| crystal | space group | case | theory | remark | result |
|---|---|---|---|---|---|
| TiIr/aluminum nitride (10-10) metal-semiconductor junction | - | - | ML-r2SCAN with HSE06 band edges | this method failed a lab check | hole barrier height 3.0 eV |
| CuPt2Au | P4/mmm, tetragonal | - | ML-r2SCAN | - | maximum plasma energy ħω_p 7.3 eV |
| amorphous zinc tungsten oxide (Zn0.51W0.49O1.98) | - | - | ML-r2SCAN+rVV10 | a learned potential made the glass | mean bond distance 1.90 angstrom |
| Mg2SiTe4 | I-42m | - | ML-r2SCAN+SOC | - | k-linear spin-splitting coefficient of the valence band 0.274 eV Å |
| Ba3Sb7Ir4 | C2/m, monoclinic | - | ML-r2SCAN | - | SOC-corrected cohesive energy 4.1 eV atom⁻¹ |
| RhSc2Ge6 | P-3m1, trigonal | - | ML-r2SCAN | - | energy of the lowest-lying plasmon 17 eV |
| Am2Cs5S4IBr8 | Immm, orthorhombic | - | ML-r2SCAN+rVV10 | - | spin-orbit-corrected formation energy per atom -1.7 eV atom⁻¹ |
| Nb2Hf3As3 | P63/mcm, hexagonal | - | ML-r2SCAN | - | R(633 nm) 56 % |
| NiZn2O3 | Immm | - | ML-r2SCAN | - | max. phononic bandgap width 0 1/cm |
| Ru3TcHf2 | P4/mmm, tetragonal | - | ML-r2SCAN | - | maximum sphere-projected spin moment 1.1 μ_B |
| MoSn3Zn3Zr4Mg5 | F-43m, cubic | - | ML-r2SCAN | - | imaginary part of the dielectric constant due to interband transitions at 2 eV 22 |
| Au4TlRb2CsSe4 | P21/c, monoclinic | - | ML-r2SCAN+rVV10 | - | predicted dE_g/d ln V 1.4 eV |
| BaSrCo8O16 | I4/mmm | - | ML-r2SCAN+U | - | F_vib including zero-point energy at 1000 K -176 meV per atom |
| YBaTe2 | R-3m, rhombohedral | - | ML-r2SCAN+rVV10 | - | real part of the dielectric constant at a wavelength of 633 nm 3 |
| Hg2CsI5 | P21/m, monoclinic | - | ML-r2SCAN+rVV10 shifted to the HSE06 gap | - | long-wavelength Δn 0.27 |
| Co2Y2Se5 | Cmc21, orthorhombic | at 300 K | ML-r2SCAN | - | κL along c 1.8 W/m-K |